Calculated results with some random noise added

Q: What does approximate HSE give for the (Nb(Mo) + Se(S)) complex in 2H-molybdenum disulfide [No. 194]?
A: The complex binding energy (> 0 is attractive) for Fermi level in the middle of the gap is -0.02 eV.